ML-r2SCAN gives intermetallic Sn8Zn2In3 (No. 10) an estimated band gap of 0.00 eV.
ML-r2SCAN predicts that the amorphous SiO2/HfO2 interface with 10.9×10¹⁴ cations per cm² (50% La, 50% Lu) added as an oxide layer (remark: a learned potential made the glass; this method failed a lab check; the HfO2 is largely crystalline) has a threshold shift of -0.449 V.